Machine-learning estimates, not calculations

According to surrogate r²SCAN+rVV10, Al(001)/Hf-terminated HfB₂(0001) (remark: this method has passed no lab check, and failed one on pairs that react) has an ideal work of separation (W_sep) of 4 J m-2.